Predictions of a model fitted to DFT for real and hypothetical materials:

crystal, space group, system, theory, ionization potential (IP) [eV]
Mg₄TiRuO₈, "Cmmm, #65", "(010)-oriented surface, from the bulk band edges", ML-HSE06, 5.73
InAlGe2Se2, R3m, "(11-20) surface, from the bulk band edges", ML-HSE06, 5.15